Surrogate-model predictions

θ-alumina, vacancy-mediated selenium diffusion on the oxygen sublattice, q = -2 by ML-estimated HSE06 -> migration barrier 4.73 eV
Si (silicon), complex formed by a monovacancy and the nitrogen interstitial by estimated HSE06 (remark: shallow levels aren't counted) -> transition level ε(0/+) measured from the VBM 0.29 eV
SiC (space group F-43m), Mg migration by the interstitial mechanism, 3C, charge +2 by ML-HSE06 -> migration barrier 2.55 eV
wurtzite GaN (space group P63mc), As on Ga's site next to C on N's site by ML-HSE06 -> Eb (EF at the CBM, positive if bound) 0.7 eV
polar orthorhombic hafnium oxide (space group Pca21), complex formed by a barium atom occupying a hafnium lattice site and a sodium atom occupying a hafnium lattice site by ML-HSE06 -> Eb (Ba_Hf^{0} + Na_Hf^{-} → (Ba_Hf–Na_Hf)^{-}, positive if bound) 1.61 eV
AlN (aluminum nitride), complex formed by a beryllium atom occupying an aluminum lattice site and a niobium atom occupying an aluminum lattice site by ML-predicted HSE06 -> Eb (neutral pair from neutral constituents, positive if bound) 3.59 eV
beta-Ga2O3 (space group C2/m), S on O's site next to interstitial N by surrogate HSE06 (remark: shallow levels aren't counted) -> transition level ε(+/3+) measured from the VBM 1.7 eV
HfZrO4 (HZO) (space group Pc), complex formed by an aluminum atom occupying a zirconium lattice site and hafnium on the oxygen site, ordered alloy by ML-estimated HSE06 (remark: shallow levels aren't counted) -> transition level ε(-/0) measured down from the CBM 1.46 eV
2H-tungsten diselenide, complex formed by a niobium atom occupying a tungsten lattice site and a rhenium atom occupying a tungsten lattice site by ML-HSE06 -> Eb (Nb_W^{-} + Re_W^{+} → (Nb_W–Re_W)^{0}, positive if bound) 0.36 eV
tetragonal zirconia, Sn_i migration, q = +2 by ML-r²SCAN -> migration barrier 1.79 eV